Compound  Symmetry  Functional  Result
TiMgGa2  P4/mmm, No. 123  ML-r²SCAN  reflectance (550 nm) 53.0 %
CaCd2O3  Pnma, No. 62  ML-r2SCAN+rVV10  zero point energy 48.0 meV/atom